crystal	space group	case	functional	remark	result
Re(0001)/MoO3(100) interface	-	-	ML-r²SCAN+rVV10	this method failed a lab check	work of separation 1.50 J/m²
Cu2HgSiSe3S	Cm	Te incorporated on the Se sublattice (Te_Se), in the growth regime where the defect forms most readily	ML-r²SCAN with HSE06 band edges	further charges may be stable	formation energy with Fermi level in mid gap 0.20 eV
In2AsP(110)/YH2 interface	-	-	ML-r²SCAN with HSE06 band edges	this method failed a lab check	electron barrier -0.24 eV
glassy antimony-selenium (68 at.% Sb and 32 at.% Se)	-	-	ML-r²SCAN	a learned potential made the glass	static dielectric constant 41.5
amorphous Ti0.8Nb0.2O2.1/GaN interface	-	-	ML-r²SCAN with hybrid band edges	a learned potential made the glass; this method failed a lab check	electron barrier 0.65 eV
Ti2IrZn5	Pbam	-	ML-r²SCAN	-	shear modulus 59 GPa
BiInS2	P2	-	ML-r²SCAN+rVV10	-	formation energy -0.54 eV/atom
glassy Ge32Ba4O56.4N7.7	-	-	ML-r²SCAN with HSE06's shift	a learned potential made the glass; this method failed a lab check	predicted Tauc gap 3.99 eV
CdAlRhO4	P4122	-	ML-r²SCAN	-	shear modulus 61 GPa
amorphous Hf49Cu36Y15 oxynitride with 39% N	-	-	ML-r²SCAN+rVV10	a learned potential made the glass	density 8.09 g/cm³
Cu2ZnGeTe3S	Cm	Sb incorporated on the Ge sublattice (Sb_Ge)	ML-HSE06	further charges may be stable	transition level above valence band (+1/0) 0.33 eV
AlNbO4 (aluminum orthoniobate)	I41md	-	ML-r²SCAN	-	electron effective mass 1.50 m_e
Sc2Se3 (scandium sesquiselenide)	Fddd	Co incorporated on the Sc sublattice (Co_Sc)	ML-r²SCAN with HSE06 band edges	further charges may be stable	transition level above valence band (0/-1) 0.50 eV
Sc (scandium)	P63/mmc	barium dissolved at low concentration	ML-r²SCAN	-	heat of solution from its element 2.06 eV
Cd17Sn2Te17	Pmm2	-	ML-r²SCAN+rVV10	-	shear modulus 12.6 GPa
amorphous Hf67Sc20Si9Al4 oxynitride with 29% N	-	-	ML-r²SCAN with HSE06's shift	a learned potential made the glass; this method failed a lab check	predicted Tauc gap 3.82 eV
La3P2Te	Immm	-	ML-r²SCAN+rVV10	-	plasma frequency 3.40 eV
CsCdZnI5	C2/c	-	ML-r²SCAN+rVV10	-	electron effective mass 0.40 m_e
monolayer ZrS3 on Pb(100)	-	-	ML-r²SCAN+rVV10 with HSE06 band edges	this method failed a lab check	electron barrier 0.08 eV
Hf4ZrInTe2O	C2/m	-	ML-r²SCAN	-	formation energy -1.01 eV/atom
La2ZnNiS6	P21/c	-	ML-r²SCAN+rVV10	-	bulk modulus 82 GPa
amorphous Si45La30Al25 oxynitride with 21% N	-	-	ML-HSE06	a learned potential made the glass	predicted gap with tail states 4.43 eV
Si(111)/LaGa2 interface, with Au segregation	-	-	ML-r²SCAN with HSE06 band edges	this method failed a lab check	electron barrier 0.38 eV
C10H14Cl2N8O3	P-1	-	ML-r²SCAN+rVV10	-	hole mass 9.9 m_e